Machine-learning estimates, not calculations

When Al on Zr's site next to a vacancy of Hf in Hf0.5Zr0.5O2 in hafnia's polar orthorhombic form, with Hf and Zr in alternate (001) planes is calculated with ML-predicted HSE06, the E_B (neutral) is 1.02 eV.
We ran estimated HSE06 on the Zr-on-Sc substitution with the Ta_Sc substitutional defect as its nearest neighbour in bixbyite Sc2O3 and found that its energy gain upon Ta_Sc(+2) + Zr_Sc(+1) → Ta_Sc–Zr_Sc(+3) is -0.36 eV.
When Ge on Al's site next to interstitial C in α-Al2O3 is calculated with ML-predicted HSE06, the binding energy (positive if they attract) (Ge_Al(-1) + C_i(-2) → Ge_Al–C_i(-3)) is 0.64 eV.
We ran estimated HSE06 on a nearest-neighbor pair of an O_i interstitial and a Sn_Zn substitution in crystalline InGaZnO4, with Ga and Zn ordered in rows and found that its binding energy (positive if they attract) (Sn_Zn(+2) + O_i(0) → Sn_Zn–O_i(+2)) is -0.22 eV.
We ran ML-predicted HSE06 on a nearest-neighbor pair of Sn on the Zr site and Li at a Zr site in monoclinic ZrO2 and found that its binding energy (positive if they attract) (Li_Zr(-3) + Sn_Zr(0) → Li_Zr–Sn_Zr(-3)) is 0.19 eV.
When an interstitial Cl atom with Zr occupying one Al site as its nearest neighbour in wurtzite AlN is calculated with ML-estimated HSE06, the energy released by the reaction Zr_Al(+1) + Cl_i(0) → Zr_Al–Cl_i(+1) is 0.68 eV.
When Nb substituting for Ga paired with Sn at a Ga site in β-Ga2O3 is calculated with ML-HSE06, the binding energy (positive if they attract) (between neutral defects) is 0.02 eV.
When the Hf_Si-Sn_Si complex in β-Si3N4 is calculated with estimated HSE06, the binding energy for Hf_Si(0) + Sn_Si(0) → Hf_Si–Sn_Si(0) is -0.1 eV.
When one Ni atom in an interstitial position immediately neighbouring one Ag atom in place of a host Si atom in silicon is calculated with estimated HSE06, the association energy for Ag_Si(0) + Ni_i(0) → Ag_Si–Ni_i(0) is 0.8 eV.
We ran estimated HSE06 on substitutional Sr on the Ga site in the first coordination shell of As at a site normally held by N in wurtzite GaN and found that its binding energy for E_F pinned at the conduction band's bottom is -0.35 eV.
When substitutional Lu on the Hf sublattice paired with a Mg atom occupying a Hf site in monoclinic HfO2 is calculated with ML-predicted HSE06, the binding energy associated with Lu_Hf(-1) + Mg_Hf(-2) → Lu_Hf–Mg_Hf(-3) is -0.33 eV.
We ran ML-predicted HSE06 on the Mg_B-Cl_i complex in h-BN (space group P63/mmc) and found that its binding energy for all-neutral constituents is 4.16 eV.
When a complex of a Cl interstitial and a Ni atom at an interstitial site in 4H-SiC (space group P63mc) is calculated with ML-HSE06, the energy gain upon Cl_i(+1) + Ni_i(+1) → Cl_i–Ni_i(+2) is 0.02 eV.
When a single As atom replacing O in the first coordination shell of substitutional Ga on the Si site in α-quartz SiO2 is calculated with surrogate HSE06, the energy lowering upon pairing, As_O(+1) + Ga_Si(-1) → As_O–Ga_Si(0) is 2.24 eV.
We ran surrogate HSE06 on Ca at a Si site paired with a Sr_Si substitution in sinoite (Si2N2O) and found that its pair binding energy (Ca_Si(-1) + Sr_Si(-1) → Ca_Si–Sr_Si(-2)) is 0.85 eV.
We ran surrogate HSE06 on I on Si's site next to interstitial Ni in zinc-blende SiGe (an ordered alloy) and found that its energy lowering upon pairing, I_Si(+1) + Ni_i(0) → I_Si–Ni_i(+1) is 0.26 eV.
When substitutional Ta on the Ga site in the first coordination shell of B at a site normally held by Ga in zinc-blende GaAs is calculated with estimated HSE06, the binding energy in the neutral charge state is 0.09 eV.
When the Na interstitial directly beside substitutional Ta on the In site in cubic In2O3 is calculated with ML-estimated HSE06, the binding energy (positive if they attract) (between neutral defects) is -0.65 eV.
When a nearest-neighbor pair of an extra, interstitial hydrogen atom and a F_i interstitial in sphalerite (ZnS) is calculated with ML-HSE06, the equilibrium binding energy at the conduction band's bottom is -0.26 eV.